This document contains no calculations or measurements, only machine-learned estimates of what each named method would give. Some random noise has been added.

Turning to vanadium substituting for Ge next to interstitial Cr in SiGe, the ML-estimated HSE06 neutral-pair binding energy amounts to about 1.7 eV.
The ML-estimated HSE06 pairing energy (isolated neutral defects minus neutral pair, positive if bound) for the Sc interstitial directly beside N substituting for O in SnO2 is 3.2 eV.
ML-estimated r2SCAN+rVV10 | the Au(111)-on-Ti-ended 211 MAX-type Ti2SC(0001) interface carrying 9.7e14 atoms/cm² of F (remark: this method has passed no lab check, and failed one on pairs that react) | separation energy per unit area (after relaxation, impurity kept on the side that minimizes the energy) | about 0.7 J/m²
Turning to the F-on-S substitution immediately neighbouring an interstitial Hf atom in bulk 2H-MoS2, the ML-estimated HSE06 neutral complex binding energy amounts to about 1.6 eV.
Using ML-estimated HSE06, we find that the stepwise interstitial binding energy for interstitial S bound to a vacant site bordered by one Be in substitutional positions in Ge (remark: all defects neutral) is 4.1 eV.
ML-estimated HSE06 | vanadium substituting for Cu in the first coordination shell of Sn occupying one Cu site in cuprite Cu2O | defect-pair binding energy (all species neutral, positive for attraction) | 1.40 eV
Modelling the 1NN complex of Cu substituting for Ge with the Fe-on-Ge substitution in Ge (Fd-3m) (remark: all defects neutral) with ML-estimated HSE06, one finds that the binding energy is about 0.13 eV.
According to ML-estimated r2SCAN, the dopant segregation energy for an interface between HfOs (relaxed from COD 1523505) and Si(110) containing an extra Li atom between lattice sites (remark: an idealized interface) equals -0.5 eV.
Applied to Sr(111) on TaN-ended Ta2N(-12-11) (ε-Fe2N structure) with an amount of B equivalent to 0.71 ML between them (remark: this method has passed no lab check, and failed one on pairs that react), ML-estimated r2SCAN+rVV10 gives the relaxed separation work (lower of the values for leaving the impurity on the film or on the substrate) as about 2.4 J/m2.
Using ML-estimated r2SCAN, we find that the segregation energy (best interface site versus semiconductor bulk, negative values favour pile-up) for a single B atom replacing Si at the buried interface of NbCr2-covered Si(001) (remark: an idealized interface) is -1.08 eV.
What does ML-estimated r2SCAN+rVV10 give for the relaxed adhesion energy (work per area to split the interface, minimized over which surface keeps the impurity) of rock salt-type NbN(001) coated with Sn(100), with 1.20 ML of F at the boundary (remark: this method has passed no lab check, and failed one on pairs that react)? 0.8 J/m².
